Note: every value here is a machine-learned estimate of the named method's result; none was calculated or measured. Some random noise has been added.

For a system consisting of an interstitial hydrogen atom complexed with substitutional strontium in diamond-cubic germanium (Fd-3m), the ML-HSE06 binding energy Eb for neutral pair from neutral constituents (positive if bound) is 1.83 eV.
ML-HSE06 puts the E_b (neutral defects, energy cost of separating the pair) for a Vac_Ge-Auᵢ pair in Ge (germanium) at 3.3 eV.
According to ML-HSE06, the pair binding energy (energy released on pairing) for neutral pair from neutral constituents for a C interstitial defect complexed with a C interstitial defect in diamond-cubic Ge (Fd3̄m, No. 227) equals 3.23 eV.
Next is a vacant site bordered by two N in substitutional positions in Ge (germanium) after capturing the Mo interstitial, where ML-HSE06 puts the neutral-interstitial binding energy at about 3.5 eV.
The entry for the vacancy-Mn pair (V$_\text{Si}$–Mn$_\text{Si}$) in zinc-blende SiGe (No. 216, ordered alloy phase) records the ML-HSE06 association energy (neutral pair from neutral constituents, > 0 is attractive) as about 0.6 eV.
ML-HSE06 puts the neutral-interstitial binding energy for diamond-cubic germanium containing the Ru_i defect attached to a dopant-vacancy complex of composition Sb3V at 2.14 eV.
